ML estimates for known or invented materials (not first-principles results).

Q: What does ML-HSEsol give for orthorhombic Al5As3S3 (Pna21, #33)?
A: The static permittivity is 8.5.